Cu4ZrS4 (space group I-42m), Cu and Zr on each other's sites, charge: 0 by ML-r²SCAN -> defect formation energy E_form of a closely spaced antisite pair 2.15 eV
ScRh3Cu (space group Pm-3m), Rh and Sc on each other's sites, charge: 0 by ML-r²SCAN -> defect formation energy E_form of a closely spaced antisite pair 1.89 eV
NaZn(CO3)(OH) (space group Pmn21), Na and Zn on each other's sites, charge: 0 by ML-r²SCAN -> defect formation energy E_form of a closely spaced antisite pair 1.19 eV
MgCuAgZn (space group F-43m), Ag and Mg on each other's sites, charge: 0 by ML-r²SCAN -> defect formation energy E_form of a closely spaced antisite pair 0.10 eV
Ca2Ni16Zn (space group R3m), Zn and Ni on each other's sites, charge: 0 by ML-r²SCAN -> defect formation energy E_form of a closely spaced antisite pair -0.21 eV
TiGaGe (space group P6_3/mmc), Ga and Ge on each other's sites, charge: 0 by ML-r²SCAN -> defect formation energy E_form of a closely spaced antisite pair 0.07 eV
NaSbSeS (space group R3m), Se and Sb on each other's sites, charge: 0 by ML-r²SCAN+rVV10 -> defect formation energy E_form of a closely spaced antisite pair 2.39 eV
Fe2W3O12 (space group Pbcn), Fe and W on each other's sites, charge: 0 by ML-r²SCAN -> defect formation energy E_form of a closely spaced antisite pair 3.61 eV
Ba3Au4 (space group Immm), Ba and Au on each other's sites, charge: 0 by ML-r²SCAN -> defect formation energy E_form of a closely spaced antisite pair 2.88 eV
CuNb2S6 (space group C2/m), Cu and Nb on each other's sites, charge: 0 by ML-r²SCAN+rVV10 -> defect formation energy E_form of a closely spaced antisite pair 1.89 eV
Sr2Mg2ScCo5Pd3 (space group Cm), Sc and Mg on each other's sites, charge: 0 by ML-r²SCAN -> defect formation energy E_form of a closely spaced antisite pair -0.05 eV
Pt3Ti (space group I4/mcm), Ti and Pt on each other's sites, charge: 0 by ML-r²SCAN -> defect formation energy E_form of a closely spaced antisite pair 1.91 eV